Rough figures, taken from calculations and perturbed at random

Task: estimate the approximate HSE06 hybrid DFT result for an yttrium–sulfur defect pair (Y_Hf–S_O) in baddeleyite-type hafnia (remark: a level of S_O–Y_Hf may be missing).
Answer: ε(3+/+) − E_v 1.53 eV

Q: What does approximate HSE06 hybrid DFT give for a hydrogen–vacancy defect pair (H_i–V_Al) in θ-aluminum oxide (space group #12)?
A: The ε(0/-) − E_v is 1.2 eV.

Task: estimate the approximate HSE06 hybrid DFT result for an oxygen–germanium defect pair (O_i–Ge_Si) in 4H-silicon carbide.
Answer: ε(0/2-) − E_v 1.78 eV

Task: estimate the approximate HSE06 hybrid DFT result for a nitrogen–germanium defect pair (N_O–Ge_Ga) in β-gallium(III) oxide (space group #12) (remark: Ge_Ga–N_O(+5) is lower with its parts further apart; Ge_Ga–N_O(+5) may not be converged; the host may rearrange around Ge_Ga–N_O(+3)).
Answer: ε(5+/3+) − E_v 0.72 eV